Rough figures, taken from calculations and perturbed at random

wurtzite GaN, C_N-P_N pair by approximate HSE06 => transition level for +3/+1 relative to the VBM 0.5 eV
ferroelectric orthorhombic HfO2, substitutional Sc on the Hf sublattice paired with substitutional Ti on the Hf sublattice by approximate HSE06 (remark: the host may rearrange around Sc_Hf–Ti_Hf(+1); the host may rearrange around Sc_Hf–Ti_Hf(+2)) => +2/+1 thermodynamic level (from VBM) 1.23 eV
low quartz (SiO2), B replacing a Si atom paired with interstitial Cu by approximate HSE06 (remark: the host may rearrange around B_Si–Cu_i(-2)) => transition level above valence band (0/-2) 6.99 eV
rhombohedral perovskite LaAlO3, nearest-neighbor pair of magnesium in place of one aluminum atom and fluorine in place of one oxygen atom by approximate HSE06 => ε(+1/0) above the valence band maximum 0.38 eV
4H-SiC (P63mc), complex of a vacancy left by a missing C atom and Al substituting for Si at nearest-neighbour separation by approximate HSE06 => location of ε(+1/0) above the valence band edge 1.74 eV
cubic ZnSe, nearest-neighbor pair of a Zn vacancy and substitutional Al on the Zn sublattice by approximate HSE06 (remark: the host may rearrange around Al_Zn–v_Zn(+1)) => ε(+1/0) − E_V 0.38 eV
β-Ga2O3 (C2/m), Hf on Ga's site next to Sn on Ga's site by approximate HSE06 (remark: at or just beyond a band edge in HSE06) => thermodynamic charge transition level (+2/0) from the valence band 5.09 eV
α-Al2O3, 1NN complex of the Ge_Al substitutional defect with C substituting for Al by approximate HSE06 (remark: C_Al–Ge_Al(-2) has rearranged away from the named sites; the host may rearrange around C_Al–Ge_Al(-2); C_Al–Ge_Al(-3) has rearranged away from the named sites; the host may rearrange around C_Al–Ge_Al(-3)) => -2/-3 charge-state transition energy above the VBM 6.28 eV
C (Fd-3m), Mg on C's site next to Si on C's site by approximate HSE06 => energy of the +1/0 transition above the valence band top -0.02 eV
h-BN, vacant N site paired with Mg on the B sublattice at nearest-neighbour distance by approximate HSE06 (remark: at or just beyond a band edge in HSE06) => ε(+2/+1) − E_V -0.37 eV
HfZrO4 (Pc), nearest-neighbour configuration of C substituting for O and the H interstitial, an ordered alloy by approximate HSE06 (remark: the host may rearrange around C_O–H_i(+7); C_O–H_i(+7) may not be converged) => (+7/+5) level measured from the valence band maximum 2.56 eV
zinc-blende SiGe (F-43m), nearest-neighbor pair of a vacancy on the Ge site and a Ge vacancy, an ordered alloy by approximate HSE06 (remark: v_Ge–v_Ge(-1) can rearrange into a lower defect; v_Ge–v_Ge(-2) can rearrange into a lower defect; a lower state of v_Ge–v_Ge(-2) may be missing) => -1/-2 thermodynamic level (from VBM) 0.45 eV
alpha-quartz GeO2, O vacancy beside Al on the Ge site by approximate HSE06 => thermodynamic charge transition level (0/-1) from the valence band 3.53 eV
rutile SnO2, Zn on Sn's site next to interstitial H by approximate HSE06 => 0/-1 ionization level above the VBM 0.73 eV
hafnon, HfSiO4, complex of an Y atom occupying a Hf site and a H_i interstitial by approximate HSE06 => thermodynamic 0/-2 level above the valence band 5.38 eV
wurtzite BeO, complex of the Be vacancy and a vacancy left by a missing O atom at nearest-neighbour separation by approximate HSE06 (remark: v_Be–v_O(-4) is lower with its parts further apart; v_Be–v_O(-4) may not be converged) => ε(-2/-4) above the valence band maximum 9.11 eV
zinc-blende GaP (F-43m), N at a site normally held by P as a nearest neighbour of Si occupying one Ga site by approximate HSE06 => transition level above valence band (0/-1) 2.18 eV